P2SrZn3 in #12 | ML-DFT-PBEsol | modulus of rigidity (G) 37.6 GPa
Hf3ZrV3Ni6AgPd2 in P-4m2 | ML-DFT-r2SCAN | modulus of rigidity (G) 57 GPa
As2Pt5Sr in #71 | ML-DFT-r2SCAN | modulus of rigidity (G) 42.6 GPa
AsSe3Y4 in #65 | ML-r2SCAN+rVV10 | modulus of rigidity (G) 48.2 GPa
CdO2Rb2 in #60 | ML-DFT-r2SCAN | modulus of rigidity (G) 14.3 GPa
YBi5Ti3MoO18 in P1 | ML-DFT-r2SCAN | modulus of rigidity (G) 52 GPa
Ba2La3Rh2 in #12 | ML-DFT-r2SCAN | modulus of rigidity (G) 10.8 GPa
Ga3SiSr4 in #164 | ML-r2SCAN+rVV10 | modulus of rigidity (G) 21.1 GPa
Ca7Ge3N2 in #12 | ML-DFT-r2SCAN | modulus of rigidity (G) 36.5 GPa
La2N3Zr in #71 | ML-DFT-r2SCAN | modulus of rigidity (G) 88 GPa
Ge3MnNi4Y2 in #115 | ML-DFT-r2SCAN | modulus of rigidity (G) 50 GPa
SrGa2O3S in Imm2 | ML-DFT-r2SCAN | modulus of rigidity (G) 34.9 GPa
MoO5Ra3 in #140 | ML-r2SCAN+U+rVV10 | modulus of rigidity (G) 36.8 GPa
AlB8Ir2V in #8 | ML-DFT-r2SCAN | modulus of rigidity (G) 183 GPa
Be2PbO4 in R-3 | ML-DFT-r2SCAN | modulus of rigidity (G) 59 GPa
Mg6Nb2Zn in #129 | ML-r2SCAN+rVV10 | modulus of rigidity (G) 34.2 GPa